ML-r2SCAN+rVV10 with HSE06 band edges gives ZnTe(110)/La2TiO5(001) a band offset VBM(ZnTe) − VBM(La2TiO5) of 2.27 eV.

ML-r2SCAN+rVV10 with HSE06 band edges predicts that Bi2SiO5(100)/BaMg2Sb2(0001) has a band offset VBM(Bi2SiO5) − VBM(BaMg2Sb2) of -2.79 eV.

ML-r2SCAN+rVV10 with HSE06 band edges gives LiZnP(110)/Ag2MoO4(110) a band offset VBM(LiZnP) − VBM(Ag2MoO4) of 1.71 eV.

ML-r2SCAN+rVV10 with HSE06 band edges gives orthorhombic BaTiO3(100)/La2O2S(0001), coincidence cell 2 a band offset VBM(BaTiO3) − VBM(La2O2S) of -0.90 eV.

ML-r2SCAN+rVV10 with HSE06 band edges gives Cu3VS4(110)/RbAlF4(100) a band offset VBM(Cu3VS4) − VBM(RbAlF4) of 5.22 eV.

ML-r2SCAN+rVV10 with HSE06 band edges gives PbO(100)/MgF2(100) a band offset VBM(PbO) − VBM(MgF2) of 5.96 eV.

ML-r2SCAN+rVV10 with HSE06 band edges gives BeSe(110)/monoclinic BiVO4(010) a band offset VBM(BeSe) − VBM(BiVO4) of 2.05 eV.

ML-r2SCAN+rVV10 with HSE06 band edges predicts that AgGaS2(110)/LuNbO4(010) has a band offset VBM(AgGaS2) − VBM(LuNbO4) of 2.73 eV.

ML-r2SCAN+rVV10 with HSE06 band edges predicts that Al4C3(0001)/RuAl2(001) has a band offset VBM(Al4C3) − VBM(RuAl2) of -1.52 eV.

ML-r2SCAN+rVV10 with HSE06 band edges predicts that Pca21 ZrO2(110) on Pna21 BiInO3(010), fit 2 has a band offset VBM(ZrO2) − VBM(BiInO3) of -0.89 eV.

ML-r2SCAN+rVV10 with HSE06 band edges gives Si(100)/Rb2PtS2(001) a band offset VBM(Si) − VBM(Rb2PtS2) of 0.20 eV.

ML-r2SCAN+rVV10 with HSE06 band edges predicts that Fm-3m Li2O(111) on Pm-3m CsCl(100), fit 3 has a band offset VBM(Li2O) − VBM(CsCl) of 2.36 eV.

ML-r2SCAN+rVV10 with HSE06 band edges gives TiO2(110) (P4_2/mnm)/NaLuS2(10-14) a band offset VBM(TiO2) − VBM(NaLuS2) of -2.05 eV.

ML-r2SCAN+rVV10 with HSE06 band edges gives CuGaTe2(110)/HfS2(0001) a band offset VBM(CuGaTe2) − VBM(HfS2) of 1.51 eV.

ML-r2SCAN+rVV10 with HSE06 band edges predicts that CaF2(110)/CuGaSe2(101) has a band offset VBM(CaF2) − VBM(CuGaSe2) of -4.73 eV.

ML-r2SCAN+rVV10 with HSE06 band edges predicts that Rh2S3(001)/Mg2Sn(110) has a band offset VBM(Rh2S3) − VBM(Mg2Sn) of -0.69 eV.

ML-r2SCAN+rVV10 with HSE06 band edges gives BaWO4(101)/TiS3(10-1) a band offset VBM(BaWO4) − VBM(TiS3) of -1.76 eV.

ML-r2SCAN+rVV10 with HSE06 band edges gives ZnGa2Se4(100)/MnO2(110) a band offset VBM(ZnGa2Se4) − VBM(MnO2) of 0.99 eV.

ML-r2SCAN+rVV10 with HSE06 band edges predicts that CaHBr(001)/CuGaSe2(110), coincidence cell 2 has a band offset VBM(CaHBr) − VBM(CuGaSe2) of -1.76 eV.

ML-r2SCAN+rVV10 with HSE06 band edges gives Pm-3m KMgH3(110) on F-43m ZnSe(110) a band offset VBM(KMgH3) − VBM(ZnSe) of -1.51 eV.

ML-r2SCAN+rVV10 with HSE06 band edges gives P63mc ZnO(10-10) on R-3c TeO3(0001) a band offset VBM(ZnO) − VBM(TeO3) of 1.46 eV.

ML-r2SCAN+rVV10 with HSE06 band edges predicts that As2O5(100)/LaGaO3(001), coincidence cell 2 has a band offset VBM(As2O5) − VBM(LaGaO3) of -1.16 eV.

ML-r2SCAN+rVV10 with HSE06 band edges predicts that F-43m InP(110) on P-3m1 SnSe2(0001) has a band offset VBM(InP) − VBM(SnSe2) of 0.57 eV.

ML-r2SCAN+rVV10 with HSE06 band edges gives trigonal SiO2(10-10)/AlInN2(100) [wurtzite (11-20)] a band offset VBM(SiO2) − VBM(AlInN2) of -2.50 eV.